Estimates, from a fitted model

For each compound: ML-estimated band gap energy [electronvolts]; ML-estimated Young's modulus [GPa]; ML-estimated bulk modulus [gigapascals]
SrSb<sub>4</sub>Ag<sub>2</sub>Ge<sub>7</sub>O<sub>22</sub> 3.4 76 61
tetragonal zinc manganese gallium sulfide (Zn<sub>0.1</sub>Mn<sub>0.9</sub>Ga<sub>2</sub>S<sub>4</sub>) (I-4, #82) 3.5 64 51
Ni(InO<sub>2</sub>)<sub>2</sub> 2.6 159 178
manganese europium sulfide (Mn<sub>6</sub>EuS<sub>8</sub>) 1.2 75 61
KO<sub>12</sub>Ta<sub>3</sub>Ti<sub>2</sub> 3.4 161 116
rubidium magnesium arsenide (RbMgAs) 1.2 42.9 28.1
AgBi<sub>0.9</sub>Sb<sub>0.1</sub>Br<sub>4</sub> 2.4 18.1 18.6
GaAs<sub>4</sub>P<sub>3</sub> 1.1 73 43.8
Cs<sub>2</sub>Gd<sub>2</sub>Sb<sub>2</sub>S<sub>9</sub> 2.2 34.1 24.6
OsAsS<sub>0.94</sub>O<sub>0.06</sub> 1.3 282 174
calcium strontium titanium fluoride (Ca<sub>0.6</sub>Sr<sub>0.4</sub>TiF<sub>6</sub>) 5.7 64 39.8
cubic cadmium mercury selenide (Cd<sub>0.84</sub>Hg<sub>0.16</sub>Se) (F-43m, #216) 1.1 43.3 52
mercury magnesium selenide (Hg<sub>0.93</sub>Mg<sub>0.07</sub>Se) 0.58 37.6 53
MgZn<sub>2</sub>Ge<sub>2</sub>O<sub>7</sub> 4.9 95 112
Ca<sub>3.2</sub>Sr<sub>0.8</sub>MnZrO<sub>8</sub> 2.5 207 141
Sr2Bi0.92Sb0.08 0.18 48.2 32.1